Machine-learning estimates, not calculations

1. 4H-SiC, B_Si-Zn_C pair: surrogate HSE06 binding energy for B_Si(-1) + Zn_C(+1) → B_Si–Zn_C(0) 2.06 eV
2. monoclinic HfO2, Ni in place of one Hf atom beside Ba at a Hf site: ML-predicted HSE06 (remark: shallow levels aren't counted) thermodynamic charge transition level (+1/0) from the valence band 0.59 eV